Estimates, from a fitted model

For each compound: ML-estimated enthalpy of formation [eV per atom]; ML-estimated polycrystalline Young's modulus [GPa]; ML-estimated volume per atom [Å³]
Rb$_5$ReO$_6$ = -1.81, 39.1, 19.62
Rh16.42Si3.3Ge0.7 = -0.35, 252, 13.60
magnesium methanide = -0.06, 196, 13.51
CdPt$_2$ = -0.27, 161, 16.24
hexagonal YGa$_{1.9}$Al$_{0.1}$ (space group P6/mmm) = -0.70, 134, 20.9
Rb2Bi2Sb2Te7 = -0.41, 35.9, 36.7
DyKMoSe$_3$S = -1.34, 42.0, 26.3
IH$_2$ = -0.03, 9.3, 23.0